Machine-learning estimates, not calculations

| Compound | Functional | Remark | Work of separation [J/m^2] |
|---|---|---|---|
| tetragonal Ta2B(101)/orthorhombic PbBr2(001) | ML-predicted r2SCAN+rVV10 | this method failed a lab check: work of separation | 1.72 |
| hexagonal LiPd(10-11)/orthorhombic Cu2SnTe3(121) | ML-predicted r2SCAN+rVV10 | - | 1.97 |
| cubic Rb2TeCl6(100)/cubic KI(100) | ML-predicted r2SCAN+rVV10 | - | 0.16 |
| Li(110)/HfGeO4(112) | ML-predicted r2SCAN+rVV10 | this method failed a lab check: a work of adhesion's change between two substrates | 2.69 |